Zr₂CuSi [#36], (110)-oriented surface by ML-DFT-r2SCAN => vacuum work function 3.4 eV
Al₇O₃N₅ [#160] by ML-DFT-HSE06 => predicted E_gap 4.2 eV
Zr₂SbN [#194], (213̄0)-oriented surface by ML-DFT-PBEsol => surface formation energy 1.4 J/m^2
InAs₁₋ₓPₓ (x = 0.1875)/In₀.₆₂₅Al₀.₀₆₂₅Ga₀.₃₁₂₅As interface, (001) orientation, at the in-plane lattice constant of InP by ML-HSE06 + spin-orbit coupling (remark: this method failed a lab check) => valence band step from the second layer to the first layer 0.1 eV
1L BiOCl/TiN (100) interface by ML-r2SCAN+rVV10 with HSE06 band edges (remark: this method failed a lab check) => E_c − E_F at the interface -0.6 eV
SrₓCa₁₋ₓSnO₃ (x = 0.5)/Sr₀.₅Pb₀.₅Hf₀.₇₅Ti₀.₂₅O₃ interface, (001) orientation, at the in-plane lattice constant of La₀.₅Bi₀.₅LuO₃ by an ML model of a dielectric-dependent hybrid + spin-orbit coupling (remark: this method failed a lab check) => valence band step from the second layer to the first layer -1.4 eV
Hf₂Si₃ [#59], (112)-oriented surface by ML-r2SCAN+rVV10 => surface formation energy 1.9 J/m^2
AcB₂O₄Cl [#2] by ML-DFT-r2SCAN => m_e* 1.1 m0
Sr₁₀(AsO₄)₆S [#147], (0001)-oriented surface, from the bulk band edges by ML-DFT-HSE06 => ionization potential 5.2 eV
cubic VRh₃ (100) on top of cubic SrTiO₃ (110) by ML-r2SCAN+rVV10 with HSE06 band edges (remark: this method failed a lab check) => E_c − E_F at the interface 0.1 eV
PdZrSe3 [P-3] by ML-r2SCAN+rVV10 => predicted E_gap 0.0 eV
SrCaSnGeAs4 [C2/c], As vacancy, in the growth that favours it most by ML-r2SCAN with HSE06 band edges (remark: further charges may be stable) => defect formation energy at mid-gap 1.2 eV
Ge₇Mn₄O₁₅ [#38] by ML-r2SCAN+U (remark: without LO-TO splitting) => maximum zone-center phonon frequency (no LO-TO splitting) 793 cm^-1
Co6C3O2 [C2/m] by ML-DFT-r2SCAN => plasma frequency ω_p 2.1 eV
Cd₁₂Sb₄At₉I₃ [#6], carriers: both by ML-HSE06 with spin-orbit coupling where it matters => m_e* 0.15 m0
LaNiSnH [#62], H interstitial migration, path: the easiest by ML-r2SCAN on a learned potential's paths => E_m 0.5 eV